ScNbO₄ (Pnc2, orthorhombic), silver-for-scandium substitution by ML-r2SCAN with HSE06 band edges (remark: further charges may be stable) → transition level above valence band (0/-1) 2.07 eV
ZnAs₂ (P4₃2₁2, tetragonal), silicon-for-arsenic substitution by ML-HSE06 hybrid DFT (remark: further charges may be stable) → transition level above valence band (0/-1) 0.42 eV
V2O5 (Cc), Si on V's site by ML-HSE06 hybrid DFT (remark: further charges may be stable) → transition level above valence band (0/-1) 0.68 eV
GeS2 (I41/acd), N on S's site by ML-r2SCAN+rVV10 with HSE06 band edges (remark: further charges may be stable) → transition level above valence band (0/-1) 1.28 eV
Sr(BrO3)2 (Pa-3), Na on Sr's site by ML-r2SCAN with HSE06 band edges (remark: further charges may be stable) → transition level above valence band (0/-1) 1.64 eV
PtSc6Ge2O9 (Fm-3m), Sc on Pt's site by ML-DD-RSH-CAM (remark: further charges may be stable) → transition level above valence band (0/-1) 1.75 eV
CdZnSeS (Pca21), In on Cd's site by ML-r2SCAN with HSE06 band edges (remark: further charges may be stable) → transition level above valence band (0/-1) 2.34 eV
RbBCdGeSe4 (I-4), Mg on Cd's site by ML-HSE06 hybrid DFT (remark: further charges may be stable) → transition level above valence band (0/-1) 2.12 eV